Estimates for ideal, clean interfaces

Compound  Method  Remark  Work of separation W_sep [J m-2]
cubic HoMg(100)/cubic Fe4N(100) interface  estimated r2SCAN+rVV10  -  3.4
orthorhombic BaI2(100)/monoclinic TaON(100) interface  estimated r2SCAN+rVV10  -  0.7
Pm-3m LaSn3(100) on P63mc Ru7B3(10-10)  estimated r2SCAN+rVV10  -  3.2
cubic CoAl(110)/cubic LuPd(111) interface  estimated r2SCAN+rVV10  -  3.2
cubic PrPt2(110)/cubic NaI(110) interface  estimated r2SCAN+rVV10  this method failed a lab check: work of separation  0.7
La(001) on rock salt-type NaCl(110)  estimated r2SCAN+rVV10  this method failed a lab check: a work of adhesion's change between two substrates  0.6
Pnma ZrGe(001) on Pnma PtSi(101)  estimated r2SCAN+rVV10  -  2.6
Au(111) on Ti-terminated 211 MAX-type Ti2AlC(0001)  estimated r2SCAN+rVV10  this method has passed no lab check, and failed one on pairs that react  4.3
CuPd(110) on MnP-type PdSi(011)  estimated r2SCAN+rVV10  this method has passed no lab check, and failed one on pairs that react  3.2
cubic Pt(100)/orthorhombic Pt3Ge2(100) interface  estimated r2SCAN+rVV10  -  3.7
orthorhombic CuTe(001)/cubic TbZn(110) interface  estimated r2SCAN+rVV10  -  1.5
Fm-3m Rh(111) on Fd-3m HfW2(111)  estimated r2SCAN+rVV10  -  6.2